# Properties predicted by machine learning for real and hypothetical materials (not simulated directly)

Tl2Ga2B6As9P (R3m) by ML-r2SCAN and r2SCAN+rVV10 => reflectance below the gap 0.304
SiVO4 (I4_1md) by ML-HSE06 => reflectance below the gap 0.153
TiY2O5 (Pnma) by ML-HSE06 => reflectance below the gap 0.105
Na8AgMoAu7O18 (Cmcm) by ML-HSE06 => reflectance below the gap 0.109